Compound; Symmetry; Theory; Predicted E_g [eV]
monoclinic Re8Ra4CdEu3O24; Pm, monoclinic; ML-HSE06; 0.27
hexagonal Ti4In2Ba6O17; P63/mmc, hexagonal; ML-G0W0 with spin-orbit coupling; 4.85
rhombohedral SnTaAs3O12; R3c, rhombohedral; ML-HSE06; 5.22
tetragonal HgNa2GeO4; I-4, tetragonal; ML-G0W0 with spin-orbit coupling; 3.38
cubic Al5NaS8; F-43m, cubic; ML-HSE06; 2.89
triclinic SrNa4Ba3Sb4; P1, triclinic; ML-HSE06; 1.46
NiGaSnSe4; P-1; ML-HSE06; 0.51
rhombohedral Ga3Co3NiS5; R3, rhombohedral; ML-HSE06; 0.81
tetragonal Ni2BaO4; P4/mnc, tetragonal; ML-HSE06+D3; 2.72
C12H13Cl3O; P21; an ML model of an optimally tuned hybrid; 6.56
SrYGa3O7; Cmm2; ML-HSE06; 4.94
monoclinic C16H16ClNO3; P21, monoclinic; ML-HSE06; 4.22
rhombohedral W3Lu2Ba6O18; R-3m, rhombohedral; ML-HSE06; 4.13
monoclinic Sn2ThTe4; P2/c, monoclinic; ML-HSE06+D3; 1.06
monoclinic W2LuLiO8; P2/c, monoclinic; ML-HSE06; 5.09
monoclinic Au6ZrCa9SrO15; C2/m, monoclinic; ML-HSE06; 3.44
Ce2CdSe4; Fd-3m; ML-HSE06; 1.54
BIr2O4F3; Pc; ML-G0W0 with spin-orbit coupling; 1.31
tetragonal Zr8Hf7FeO32; I-42m, tetragonal; ML-HSE06; 2.35
monoclinic AlMg2LiS4; Pc, monoclinic; ML-HSE06; 4.91
orthorhombic tin selenide; Pca21, orthorhombic; ML-G0W0 with spin-orbit coupling; 1.13
orthorhombic NaF2; Pnnm, orthorhombic; ML-HSE06; 4.31
Rb3LaFe6O12; R3; ML-HSE06; 4.06
Ba2PuTaO6; C2/m; ML-HSE06; 2.25